Machine-learning estimates, not calculations

Task: estimate the surrogate HSE06 result for interstitial Ru diffusion in Y3Al5O12 (space group Ia-3d) (garnet, charge +1).
Answer: migration barrier 1.08 eV

Q: What does ML-estimated HSE06 give for Pd atom at an interstitial site in charge state +1 in silicon?
A: The rate-limiting migration barrier is 0.27 eV.